ML estimates for real and hypothetical materials (not calculations):

Formula & Space group & Case & Theory & Remark & Result \\
\hline
CsCuO & I4/mmm & (0 0 1)-oriented surface, from the bulk band edges & ML-HSE06 & - & ionization potential 3.5 eV \\
Ca2VCoC2O8 & R-3 & - & ML-r2SCAN & - & shear modulus 44 GPa \\
HfGa3 on Ge(110) & - & - & ML-r2SCAN & - & interface energy 1.0 J/m² \\
Sc2VFe3 & R-3m & - & ML-r2SCAN & - & resistivity at 300 K 21 μΩ cm \\
Tb4In3Hg9Se14S2 & I-42m & - & ML-PBEsol & - & bulk modulus 51 GPa \\
MnFe2O5 & Cmcm & - & ML-r²SCAN+U & - & bulk modulus 186 GPa \\
BaTi0.75Ge0.25O3/BiGaO3 heterostructure, strained to KTaO3 (001) & - & - & an ML model of a dielectric-dependent hybrid+SOC & this method failed a lab check & hole barrier from the first layer into the second -0.8 eV \\
Co2TcF7 & C2/c & - & ML-r2SCAN & - & estimated band gap 1.3 eV \\
Ni5SbTe2 & I4/mmm & neutral v_Te defect, tellurium chemical potential at its upper limit & ML-r2SCAN & - & formation energy 1.8 eV \\
Ca2CeS4 & Pbam & - & ML-r2SCAN & - & estimated band gap 1.2 eV \\
Mo3Pt electrode on amorphous ZrO2, with 2 O/nm² at the interface & - & - & ML-r2SCAN & a learned potential made the glass; this method failed a lab check & effective work function 4.3 eV \\
NbAl3/N-terminated diamond(001) & - & - & ML-r2SCAN & - & interface energy 2.3 J/m² \\
amorphous Ag51As36Ta13 oxide & - & - & ML-r2SCAN & a learned potential made the glass & estimated gap with tail states 2.5 eV \\
Nb3CrMn8 & Pmmn & (0 0 1)-oriented surface & ML-r2SCAN & - & surface energy 2.3 J/m2 \\
HfMo2/GaN(0001) & - & - & ML-r²SCAN with HSE06 band edges & this method failed a lab check & electron barrier 0.8 eV \\
amorphous (GeO2)0.851(Ta2O5)0.149 & - & - & ML-r2SCAN & a learned potential made the glass & estimated gap with tail states 3.9 eV \\
LaB6/α-Ga2O3(11-20) & - & - & ML-r²SCAN with HSE06 band edges & this method failed a lab check & electron barrier 0.2 eV \\
amorphous (In2O3)0.362(SnO2)0.462(Al2O3)0.177 & - & - & ML-r2SCAN & a learned potential made the glass & static dielectric constant 14 \\
amorphous SiO2/HfO2 with an oxide layer of Pb & - & - & ML-r2SCAN & a learned potential made the glass; this method failed a lab check; the HfO2 is largely crystalline & threshold shift -0.91 V \\
As2PdF8 & C2/m & - & ML-r2SCAN & - & static dielectric constant 8 \\
Fm-3m PbSe(111) on P21/c As2Se3(010) & - & - & ML-r²SCAN+rVV10 with HSE06 band edges & - & valence offset (film less substrate) 1.4 eV \\
Pd & Fm-3m & dilute Ge solute & ML-r2SCAN & - & heat of solution from its element -1.4 eV \\
ordered CuTe0.5S0.5 & R3m & (0001)-oriented surface & ML-r²SCAN+rVV10 & - & work function 5.4 eV \\
Ir(100)/monolayer BiOI contact & - & - & ML-r²SCAN+rVV10 & - & unrelaxed work of separation 1.0 J/m² \\
Cd2NiNb2O8 & C2/c & - & ML-r²SCAN+U, with HSE06's ε∞ & - & static dielectric constant 18 \\
Mg4OSe3 & C2/m & O–Se antisite pair, charge: 0 & ML-r2SCAN & - & energy to exchange two nearby atoms 2.0 eV \\
RaGe2P2 & I4/mmm & - & ML-r2SCAN & without LO-TO splitting & highest zone-center phonon 347 cm-1 \\
Na3TaNb2O9 & P-1 & v_O defect & ML-r²SCAN with HSE06 band edges & further charges may be stable & transition level above valence band (+1/0) 4.1 eV \\
CrCuNiPdO6 & C2/c & - & ML-r²SCAN+U+rVV10 & - & estimated band gap 0.1 eV \\
LaYTeS2 & Aem2 & - & ML-HSE06 & - & electronic permittivity 7.1 \\
rutile-type TiO2(101) covered by Pb(111) & - & - & ML-r²SCAN+rVV10 with HSE06 band edges & - & electron barrier 0.4 eV \\
NbAl3/Si(001), with In segregated at the interface & - & - & ML-r2SCAN & - & interface energy 1.3 J/m² \\